Rough figures, taken from calculations and perturbed at random

Formula & System & Method & Remark & Result \\
\hline
β-Si3N4 & O interstitial immediately neighbouring the O interstitial & approximate HSE06 & O_i–O_i can rearrange into a lower defect & fixed-charge binding energy for O_i(0) + O_i(0) → O_i–O_i(0) 0.9 eV \\
ferroelectric orthorhombic HfO2 & nearest-neighbour configuration of a single Zr atom replacing Hf and Si on the Hf sublattice & approximate HSE06 & - & thermodynamic charge transition level (0/-1) from the valence band 5.06 eV \\
Hf0.5Zr0.5O2 in hafnia's polar orthorhombic form, with Hf and Zr in alternate (001) planes & Ga at a site normally held by Hf and Ta at a site normally held by Hf on neighbouring sites & approximate HSE06 & - & association energy for Ga_Hf(0) + Ta_Hf(+1) → Ga_Hf–Ta_Hf(+1) -0.14 eV \\
Si-I & C on Si's site next to Sn on Si's site & approximate HSE06 & - & complex binding energy with E_F at the conduction band's bottom 0.36 eV \\